Machine-learning estimates, not calculations

tetragonal Zr₅Te₄ (110) deposited on tetragonal AlGaAs₂ (100) [zincblende (110)] by estimated r2SCAN+rVV10 (remark: this method failed a lab check: work of separation) → ideal work of separation (W_sep) 0.7 J/m²
cubic SrS (100) deposited on tetragonal FeF₂ (001) by estimated r2SCAN+rVV10 → ideal work of separation (W_sep) 1 J/m²
tetragonal MgF₂ (110) deposited on orthorhombic Ca₃SiO (100) by estimated r2SCAN+rVV10 → ideal work of separation (W_sep) 0.9 J/m²
Fm-3m Ca(100) on P213 PtAl(100) by estimated r2SCAN+rVV10 → ideal work of separation (W_sep) 2.2 J/m²
monoclinic BaBiO₃ (111) deposited on cubic NaBr (100) by estimated r2SCAN+rVV10 → ideal work of separation (W_sep) 0.5 J/m²
B2 LiTl (100) deposited on rock-salt ThGe (100) by estimated r2SCAN+rVV10 → ideal work of separation (W_sep) 1.2 J/m²
hexagonal HfB₂ (0001) deposited on tetragonal PaAs₂ (001) by estimated r2SCAN+rVV10 → ideal work of separation (W_sep) 3.3 J/m²
F-43m ZnTe(110) on Immm RbO(011) by estimated r2SCAN+rVV10 → ideal work of separation (W_sep) 0.2 J/m²
tetragonal W₂B (001) deposited on face-centered cubic Au (111) by estimated r2SCAN+rVV10 → ideal work of separation (W_sep) 3.9 J/m²
cubic RuAl (100) deposited on rhombohedral Bi (011̄2) by estimated r2SCAN+rVV10 → ideal work of separation (W_sep) 3.5 J/m²
orthorhombic Sb₂S₃ (100) deposited on rhombohedral KPrO₂ (101̄4) by estimated r2SCAN+rVV10 → ideal work of separation (W_sep) 0.4 J/m²
full-Heusler Co₂FeAl (111) deposited on hexagonal Hf₅Al₃N (0001) by estimated r2SCAN+rVV10 → ideal work of separation (W_sep) 4.6 J/m²
I-42d CuPN2(101) on P42/mnm MgH2(100) by estimated r2SCAN+rVV10 → ideal work of separation (W_sep) 1.8 J/m²
Ta (110) on top of C (110) (diamond structure) by estimated r2SCAN+rVV10 (remark: this method failed its lab check) → separation work 6 J/m²
hexagonal NiSb (0001) deposited on trigonal Ni₂In₃ (101̄0) by estimated r2SCAN+rVV10 → ideal work of separation (W_sep) 2.9 J/m²
TaN (112̄0) [P6̄2m] deposited on tetragonal MoB (001) by estimated r2SCAN+rVV10 → ideal work of separation (W_sep) 2.7 J/m²
D03 LaMg₃ (110) deposited on trigonal Mg₃Nb₆O₁₁ (112̄0) by estimated r2SCAN+rVV10 (remark: this method failed a lab check: work of separation) → ideal work of separation (W_sep) 2.3 J/m²
tetragonal TaMoN (001) deposited on orthorhombic CsO (011) by estimated r2SCAN+rVV10 (remark: this method failed a lab check: work of separation) → ideal work of separation (W_sep) 0.4 J/m²
monoclinic SrGa₄O₇ (100) deposited on rock-salt NiO (100) by estimated r2SCAN+rVV10 → ideal work of separation (W_sep) 2.1 J/m²
Cmmm Nb5B6(010) on Pm-3m MgPd(111) by estimated r2SCAN+rVV10 → ideal work of separation (W_sep) 3.6 J/m²
fcc Cu (100) deposited on inverse perovskite Ti₃InN (110) by estimated r2SCAN+rVV10 → ideal work of separation (W_sep) 3.4 J/m²
L12 TmIn₃ (111) deposited on CaF2-type NiSi₂ (111) by estimated r2SCAN+rVV10 → ideal work of separation (W_sep) 2 J/m²
bcc Cr (100) deposited on rutile-type IrO₂ (110) by estimated r2SCAN+rVV10 → ideal work of separation (W_sep) 4.2 J/m²
hexagonal CdS (0001)A deposited on trigonal BaMg₂P₂ (0001) by estimated r2SCAN+rVV10 → ideal work of separation (W_sep) 1.2 J/m²
Im-3m Ta(110) on Pm-3m HfRu(111) by estimated r2SCAN+rVV10 → ideal work of separation (W_sep) 4.8 J/m²
Fm-3m NdSb(100) on C2/m CuNbO3(110) by estimated r2SCAN+rVV10 (remark: this method failed a lab check: work of separation) → ideal work of separation (W_sep) 1.5 J/m²
cubic YIr₂ (100) deposited on A15 Nb₃Au (111) by estimated r2SCAN+rVV10 → ideal work of separation (W_sep) 4.6 J/m²
cubic LaB₆ (111) deposited on cubic YPd₃ (111) by estimated r2SCAN+rVV10 → ideal work of separation (W_sep) 3.3 J/m²
P-3m1 PtTe2(0001) on P63/mmc LaSeF(0001) by estimated r2SCAN+rVV10 (remark: this method failed a lab check: work of separation) → ideal work of separation (W_sep) 0.5 J/m²
hexagonal PtSn (101̄0) deposited on rhombohedral Ni₃C (011̄2) by estimated r2SCAN+rVV10 → ideal work of separation (W_sep) 3 J/m²
hexagonal VP (101̄0) deposited on cubic AgCl (100) by estimated r2SCAN+rVV10 (remark: this method failed a lab check: work of separation) → ideal work of separation (W_sep) 0.9 J/m²
tetragonal CuMnAs (001) deposited on α-Bi₂Ti₄O₁₁ (100) by estimated r2SCAN+rVV10 (remark: this method failed a lab check: work of separation) → ideal work of separation (W_sep) 0.8 J/m²